1L-WSSe (S side down)/Rh(111) / ML-r2SCAN+rVV10 / work of adhesion W_adh for rigid separation: 1.43 J/m²
Fm-3m KF(100) on P63/mmc WB2(0001) / ML-r2SCAN+rVV10 (remark: this method failed a lab check) / interface separation energy: 0.78 J/m²
triclinic Cs2TaSe3 (P-1, #2) / ML-r2SCAN+rVV10 / hole effective mass mh*: 7.1 m_e
tetragonal NiAu2Zn (P4/mmm, #123) / ML-HSE06 / predicted bandgap energy: 0.00 eV
Al2O3 with a crystalline Ti3YN4 metal gate / ML-r2SCAN (remark: a learned potential made the glass; this method failed a lab check) / WF_eff: 3.22 eV
monoclinic YWN3 (C2/c, #15) / ML-DD-RSH-CAM with spin-orbit coupling / predicted bandgap energy: 3.71 eV
perovskite YScO3(100) on a tetragonal MnO2(100) substrate / ML-r2SCAN+rVV10 with HSE06 band edges / barrier height for holes going from YScO3 to MnO2: -0.79 eV
HfO2 with a ZrSi3 metal gate / ML-r2SCAN (remark: a learned potential made the glass) / work of adhesion Wad for rigid separation: 1.70 J/m²